A machine-learned model estimated all of the following values to approximate the stated functional; they are not calculations or measurements. Some random noise has been added.

What does ML-predicted DFT (r2SCAN) give for the relaxed work of separation (cost per unit area of detaching the film, with the impurity on the more favourable face) of the Nb(110)/rock salt-type TiN(110) boundary decorated with S at 0.73 monolayer coverage (remark: not checked against measurements)? 1.70 J m⁻².
For a B interstitial defect complexed with a vanadium interstitial defect in Ge, ML-predicted hybrid DFT (HSE06) gives the binding energy (positive if they attract) (between neutral defects) as 1.9 eV.
ML-predicted hybrid DFT (HSE06) puts the stepwise interstitial binding energy for the defect in diamond-cubic Ge (Fd-3m) made by adding an extra Li atom between lattice sites to a monovacancy with three Be substituted in its first shell (remark: all defects neutral) at about 1.9 eV.
At the ML-predicted DFT (r2SCAN) level, the best-site segregation energy for the As_Si substitutional defect at the junction of a-In0.9P0.1O1.6 and Si(100) (remark: an idealized interface; a learned potential made the glass) is -0.9 eV.
For the interstitial trapping energy (energy before capture minus energy after, neutral charge states throughout) of the defect in diamond cubic Si (Fd-3m) made by adding an extra Ru atom between lattice sites to the vacancy-dopant cluster S4V, ML-predicted hybrid DFT (HSE06) yields 0.7 eV.
In ML-predicted DFT (r2SCAN), the segregation energy per atom (most stable interface position minus a position inside the semiconductor) associated with B on the Si sublattice at the interface of RhSi on Si(110) (remark: an idealized interface) is -0.74 eV.
As for the Au interstitial at the junction of Pt2Ge (Fe2P type) and Si(111) (remark: an idealized interface), the segregation energy with ML-predicted DFT (r2SCAN) comes out at about -1.8 eV.
As for the Sb_Ti–H_O pair in rutile (TiO2), the binding energy of the complex for neutral pair from neutral constituents (energy cost of separating the pair) with ML-predicted hybrid DFT (HSE06) comes out at 1.9 eV.
For a complex of boron incorporated on the magnesium sublattice and gold incorporated on the magnesium sublattice (B_Mg–Au_Mg) in B1 magnesia, ML-predicted hybrid DFT (HSE06) gives the binding energy (positive if they attract) (between neutral defects) as 5.0 eV.
Applied to the (Li_Si + B_Si) complex in zinc blende SiGe (an ordered alloy), ML-predicted hybrid DFT (HSE06) gives the pair binding energy (neutral pair from neutral constituents, isolated defects minus complex) as 0.69 eV.
The value we adopt for the ML-predicted DFT (r2SCAN) interfacial dopant segregation energy of In substituting for Si at the buried interface of a-Zr0.7La0.3O1.85-covered Si(100) (remark: an idealized interface; a learned potential made the glass) is -0.40 eV.
Next is Au at an interstitial site placed at the VN (rock salt)-on-Si(110) interface (remark: an idealized interface), where ML-predicted DFT (r2SCAN) puts the solute segregation energy (energy with the dopant at its preferred interface site less that with it in the semiconductor) at about -1.43 eV.
We consider the Sc–vacancy complex (Sc_Ge–V_Si) in zinc-blende Si0.5Ge0.5 (long-range-ordered alloy), for which the ML-predicted hybrid DFT (HSE06) association energy (isolated defects minus complex) for neutral defects is about 3.2 eV.
The value we adopt for the ML-predicted hybrid DFT (HSE06) association energy (neutral defects, positive if bound) of a pair made of a substitutional cadmium impurity at the zinc site and a gold interstitial defect in cubic ZnTe is 0.30 eV.
If ML-predicted DFT (r2SCAN) is used for Cu(111) in contact with MnP-type NiGe(011) across an interface containing Cl at 0.45 monolayer coverage (remark: not checked against measurements), the resulting impurity-modified work of separation is 0.2 J m⁻².
This section concerns the Se–Y complex (Se<sub>C</sub>–Y<sub>C</sub>) in cubic diamond (C), whose binding energy of the complex (neutral defects, > 0 is attractive) in ML-predicted hybrid DFT (HSE06) is 4.9 eV.
For a phosphorus–barium defect pair (P_Sr–Ba_Ti) in tetragonal SrTiO3, we find the ML-predicted hybrid DFT (HSE06) pairing energy for neutral defects (energy cost of separating the pair) to be 3.7 eV.
